# Surrogate-model predictions for materials that may not exist

glassy SiAs (atomic ratio Si:As = 59:41) | ML-r2SCAN+D3 (remark: a learned potential made the glass) | formation energy per atom -0.29 eV atom⁻¹
glassy GeAsSbSe (atomic ratio Ge:As:Sb:Se = 13:6:7:74) | ML-r2SCAN+D3 (remark: a learned potential made the glass) | formation energy per atom -0.08 eV atom⁻¹
amorphous Si62Sc25Y13 oxide | ML-DFT (r2SCAN) (remark: a learned potential made the glass) | formation energy per atom -3.20 eV atom⁻¹
glassy GaGeSe (atomic ratio Ga:Ge:Se = 35:18:47) | ML-r2SCAN+D3 (remark: a learned potential made the glass) | formation energy per atom -0.40 eV atom⁻¹
glassy Si–La–Al–O–N (32.5 at.% Si, 3 at.% La, 1.5 at.% Al, 46.1 at.% O and 17 at.% N) | ML-DFT (r2SCAN) (remark: a learned potential made the glass) | formation energy per atom -2.40 eV atom⁻¹
glassy Ti–Si–Ta–O–N (18.8 at.% Ti, 9.1 at.% Si, 7 at.% Ta, 48.8 at.% O and 16.3 at.% N) | ML-DFT (r2SCAN) (remark: a learned potential made the glass) | formation energy per atom -2.39 eV atom⁻¹
amorphous Si53Mg29Ta15Ti3 oxynitride with 40% N | ML-DFT (r2SCAN) (remark: a learned potential made the glass) | formation energy per atom -2.14 eV atom⁻¹
amorphous Al58Ge42 oxide | ML-DFT (r2SCAN) (remark: a learned potential made the glass) | formation energy per atom -2.66 eV atom⁻¹